Output of a DFT surrogate for materials that may not exist (not simulated directly)

Q: What does ML-DFT-r2SCAN give for the interchange of one Pd atom and one Sr atom in Co1 N1 Pd1 Sr2 in P4/mmm (charge: 0)?
A: The swap energy ΔE_swap for two nearby atoms is 3.84 eV.

Q: What does ML-DFT-r2SCAN give for the interchange of one Cu atom and one Ga atom in Ca1 Cu2 Ga2 in I4/mmm (charge: 0)?
A: The swap energy ΔE_swap for two nearby atoms is 0.24 eV.

Task: estimate the ML-r2SCAN+rVV10 result for N and C on each other's sites in C10H13NO5 in P-1 (charge: 0).
Answer: swap energy ΔE_swap for two nearby atoms 0.44 eV

Task: estimate the ML-DFT-r2SCAN result for Mg and Ge on each other's sites in Mg4GeS5 in R-3m (charge: 0).
Answer: swap energy ΔE_swap for two nearby atoms -0.26 eV